Estimates for ideal, clean interfaces

Task: estimate the estimated r²SCAN+rVV10 result for rock-salt KF(100) on a cubic MnS(100) substrate.
Answer: work of separation W_sep 0.7 J m⁻²

Q: What does estimated r²SCAN+rVV10 give for Pm-3m FeRh(111) on Fm-3m TiN(100)?
A: The work of separation W_sep is 2.27 J m⁻².